{"compound": "Y2Zr14Hg7As8P", "space_group": "Cmmm", "method": "ML-r2SCAN", "C44 [GPa]": 48.2}
{"compound": "AlCuLaPt2", "space_group": "I-4m2, #119", "method": "ML-r2SCAN", "C44 [GPa]": 30.2}
{"compound": "AuFe9In2", "space_group": "R-3, #148", "method": "ML-r2SCAN", "C44 [GPa]": 53.7}
{"compound": "Ag10La2Ni", "space_group": "I4/mmm, #139", "method": "ML-r2SCAN", "C44 [GPa]": 25.3}